Estimated by a model fitted to DFT

Compound	Symmetry	Case	Theory	Remark	Result
monoclinic HfO₂	#14	Si_{O}–Liᵢ	ML-DFT-HSE06	-	binding energy (positive if they attract) (Fermi level at the host's own trapped hole's level) -0.93 eV
4H-SiC	-	V_{C}–Clᵢ	surrogate DFT-HSE06	-	binding energy (positive if they attract) (v_C(+2) + Cl_i(+1) → v_C–Cl_i(+3)) 1.15 eV
MgO	-	Li_{Mg}–Nᵢ	estimated DFT-HSE06	-	binding energy (positive if they attract) (between neutral defects) 3.02 eV
ordered Hf₀.₅Zr₀.₅O₂	#7	Ta_{Zr}–W_{Hf}, modeled as an ordered alloy	ML-estimated DFT-HSE06	shallow levels aren't counted	transition level above valence band (-4/-5) 5.46 eV